Rough figures, taken from calculations and perturbed at random

compound & space group & case & method & result \\
\hline
α-Al2O3 & R-3c & La on Al's site next to Ti on Al's site & approximate HSE06 & transition level below conduction band (-1/-2) 0.22 eV \\
diamond cubic silicon & Fd-3m, no. 227 & Te–S defect pair (Te$_{\mathrm{Si}}$–S$_{\mathrm{Si}}$) & approximate HSE06 & transition level below conduction band (+1/0) 0.18 eV \\